# Values estimated by a neural network for possibly hypothetical materials (not first-principles results)

With ML-DFT (r2SCAN), we obtain for Na4CdTeO6 (space group Ibam) an incompressibility of 81 GPa.
Calculations on non-crystalline Ca17Se53Si30 with ML-r2SCAN+rVV10 (remark: a learned potential made the glass) yield a density of 3.34 g/cc.
With ML-DFT (r2SCAN), we obtain for FeRuTe4 (space group P2/m) (remark: without LO-TO splitting) a top zone-centre optical mode of 262 1/cm.
With ML-DD-RSH-CAM, we obtain for gallium-site cobalt (CoGa) in AgGaS2 (space group I-42d, no. 122) (remark: further charges may be stable) a (0/−) thermodynamic transition level above the valence band edge of 0.54 eV.